Machine-learning estimates, not calculations

alpha-Al2O3, pair made of vanadium at an interstitial site and substitutional Ni on the Al site
functional: surrogate HSE06
remark: shallow levels aren't counted
E(0/−) - E_VBM: 5.85 eV

cubic CaF2, complex of an Y_Ca substitution and interstitial nickel
functional: estimated HSE06
E_B (neutral): 1.09 eV

diamond, sulfur atom occupying a carbon site paired with zinc in place of one carbon atom
functional: surrogate HSE06
energy gain upon S_C(+2) + Zn_C(-1) → S_C–Zn_C(+1): 3.83 eV

SiC, mobile interstitial La, q = +1, 4H
functional: ML-predicted HSE06
kinetic barrier to long-range diffusion: 2.12 eV

HfO2 in Pca21, migration of interstitial silver, polar orthorhombic, charge +2
functional: ML-HSE06
long-range migration barrier: 1.83 eV

cuprite Cu2O, Cl on O's site next to interstitial N
functional: ML-predicted HSE06
remark: shallow levels aren't counted
ε(0/-2) above the valence band maximum: 1.92 eV

wurtzite GaN in P63mc, complex of Li on the Ga site and Y replacing a Ga atom
functional: surrogate HSE06
fixed-charge binding energy (q = -2): 0.16 eV

zinc-blende InP, interstitial F next to interstitial F
functional: ML-HSE06
neutral complex dissociation energy: 1.29 eV